Rough figures, taken from calculations and perturbed at random

Compound  Space group  Case  Functional  Remark  Result
zinc-blende InP  -  nearest-neighbour pair of the Zn_In substitutional defect and Zn occupying one In site  approximate HSE06  the host may rearrange around Zn_In–Zn_In(0)  complex binding energy for total charge 0 -0.06 eV
rock-salt MgO  -  N on O's site next to Ti on Mg's site  approximate HSE06  -  fixed-charge binding energy (q = 0) 1.73 eV
α-quartz GeO2  P3121  extra, interstitial H atom beside Y substituting for Ge  approximate HSE06  Y_Ge can rearrange into a lower defect  binding energy for Y_Ge(0) + H_i(+1) → Y_Ge–H_i(+1) 1.25 eV
bixbyite In2O3  -  Ga on In's site next to N on O's site  approximate HSE06  -  energy released by the reaction Ga_In(0) + N_O(-1) → Ga_In–N_O(-1) 0.13 eV
Cu2O  Pn-3m  N in place of one O atom paired with a H_i interstitial  approximate HSE06  -  binding energy in the neutral charge state 1.9 eV
bulk 2H-WSe2  -  Se vacancy beside a Cl_Se substitution  approximate HSE06  -  binding energy at E_F = mid-gap 0.25 eV
zinc-blende BAs  -  C on the As sublattice next to substitutional Be on the B site  approximate HSE06  -  binding energy for Be_B(-1) + C_As(-1) → Be_B–C_As(-2) 0.01 eV
monoclinic ZrO2  P21/c  C_O-H_i complex  approximate HSE06  C_O–H_i(+7) may not be converged; C_O(+6) may not be converged  Fermi-level-dependent binding energy at the host's own trapped hole's level -0.88 eV
α-Al2O3  R-3c  nearest-neighbor pair of substitutional germanium on the aluminum sublattice and a fluorine atom occupying an oxygen site  approximate HSE06  -  pair binding energy (F_O(+1) + Ge_Al(-1) → F_O–Ge_Al(0)) 1.59 eV
bulk hexagonal BN  -  Si_B-H_i complex  approximate HSE06  -  binding energy (positive if they attract) (Fermi level at mid-gap) 2.32 eV
β-Ga2O3  -  Si_Ga-Ti_Ga complex  approximate HSE06  -  complex binding energy, Si_Ga(+1) + Ti_Ga(0) → Si_Ga–Ti_Ga(+1) -0.14 eV
4H-SiC  -  As on the Si sublattice next to an interstitial N atom  approximate HSE06  N_i can rearrange into a lower defect  binding energy (positive if they attract) (As_Si(+1) + N_i(0) → As_Si–N_i(+1)) 0.1 eV
cubic Y2O3  -  complex of N at an O site and a H_i interstitial  approximate HSE06  -  complex binding energy, N_O(+2) + H_i(+1) → N_O–H_i(+3) -0.42 eV
hexagonal La2O3  P-3m1  complex of the Ge-on-La substitution and substitutional Si on the La site at nearest-neighbour separation  approximate HSE06  -  charge-neutral pair binding energy 3.32 eV
monoclinic HfO2  P21/c  S on O's site next to Ti on Hf's site  approximate HSE06  -  binding energy associated with S_O(0) + Ti_Hf(-1) → S_O–Ti_Hf(-1) 0.56 eV
wurtzite GaN  P63mc  Cd-on-Ga substitution with Li occupying one Ga site as its nearest neighbour  approximate HSE06  the host may rearrange around Cd_Ga–Li_Ga(0)  E_B (neutral) 1.05 eV